formula & space group & system & functional & remark & result \\
\hline
trigonal GeO$_{2}$(10-10)/hexagonal AgAlO$_{2}$(10-10) & - & - & ML-r2SCAN+rVV10 & this method failed a lab check & ideal work of separation (W$_{sep}$) 1.54 J m-2 \\
tetragonal Cd2 Se4 Sn1 & I-4 & Sn vacancy defect & ML-r2SCAN+rVV10 with HSE06 band edges & further charges may be stable & ε(0/-1) − E$_{v}$ 1.48 eV \\